# Predictions of a model fitted to DFT for possibly hypothetical materials (not first-principles results)

an ML model of the study of adsorption in HSE06+D4 (starting from r2SCAN's structures) gives a MgBiFeO4(110) slab (I4mm, no. 107) an energy of adsorption of NH3 from the D4-corrected HSE06 hybrid functional of -1.23 eV.